| formula | symmetry | system | functional | heat-capacity-weighted anharmonic phonon linewidth as a percentage of frequency |
|---|---|---|---|---|
| LaPtNbO6 | P312, trigonal | at a temperature of 300 K | ML-DFT (r2SCAN) | 2.0 |
| LiH2SO4 | Pmmm, orthorhombic | at a temperature of 300 K | ML-DFT (r2SCAN) | 6.5 |
| Ba2HOCl | P21, monoclinic | at a temperature of 300 K | ML-r²SCAN+rVV10 | 3.0 |
| Ba3ZnAs2O9 | P63/mmc | at 300 K | ML-DFT (r2SCAN) | 3.3 |
| SnTe6O13 | P-1, triclinic | at a temperature of 300 K | ML-r²SCAN+U | 3.4 |
| CaHgBr4 | Cmc21, orthorhombic | at a temperature of 300 K | ML-DFT (r2SCAN) | 7.2 |
| Li2SbF5 | Pnma | at 300 K | ML-r²SCAN+U | 7.5 |
| Ho(TiO3)Cl | P2/m, monoclinic | at a temperature of 300 K | ML-DFT (r2SCAN) | 2.7 |
| ordered Ba2S3Br1.5Cl0.5 | Pc, monoclinic | at a temperature of 300 K | ML-DFT (r2SCAN) | 4.7 |
| Ca4Cu3SnO9 | Pm-3n, cubic | at a temperature of 300 K | ML-DFT (r2SCAN) | 3.1 |
| K2Rb2BaCoO4 | R3, rhombohedral | at a temperature of 300 K | ML-r²SCAN+rVV10 | 6.7 |
| SnRu2Se3O3 | P1 | at 300 K | ML-DFT (r2SCAN) | 1.1 |
| LiNbCu2Se2S2 | P-3, trigonal | at a temperature of 300 K | ML-DFT (r2SCAN) | 2.7 |
| Ba2SrIrO6 | Fm-3m, cubic | at a temperature of 300 K | ML-DFT (r2SCAN) | 5.1 |
| ordered LiGaTe0.5S1.5 | C2, monoclinic | at a temperature of 300 K | ML-DFT (r2SCAN) | 1.3 |
| K4Ti4OI12 | Cm | at 300 K | ML-r²SCAN+U | 5.0 |